ML-r2SCAN+rVV10 with HSE06 band edges predicts that an O atom occupying a F lattice site (O_{F}) in AsSF [P21/m] (remark: further charges may be stable) has a transition level above valence band (0/-1) of 1.2 eV.
ML-hybrid DFT (HSE06) gives W on Nb's site in Nb2O5 [C2/m] (remark: further charges may be stable) a transition level above valence band (0/-1) of 3.8 eV.